Learned estimates of DFT results for real and hypothetical materials:

a largely disordered AgAl electrode on HfSiO₄, with 7 interfacial O atoms per nm² was studied in ML-r2SCAN (remark: a learned potential made the glass; this method failed a lab check), where its WF_eff equals 4.21 eV.